Estimates, from a fitted model

For each compound: ML-estimated fusion temperature [K]; ML-estimated enthalpy of formation from the elements [eV/atom]; ML-estimated Young's modulus E [GPa]
Na3Rb6Dy6RhSe15: 1400 -1.72 53
TaPO4: 1400 -2.78 134
Ce0.1Y0.9: 1500 -0.08 56
SrHO: 1300 -2.06 75
YCrFe4Te2O15: 1600 -1.90 220
V2As: 1900 -0.52 204
Br6Cs2S: 810 -1.01 17.8
I3N (Pnma): 310 0.35 13.5
K3TlCl6: 720 -1.70 17.5
HoAl5Pt3: 1800 -0.99 162
Pr3NbO7: 2300 -3.53 169
CsBaI3: 930 -1.98 16.8
LiFeS2: 1200 -0.92 41.2
Li4Ti2CuI12Cl2: 590 -1.08 18.3
MnCo2: 1700 -0.12 186
KH8Se4F: 390 -0.47 13.2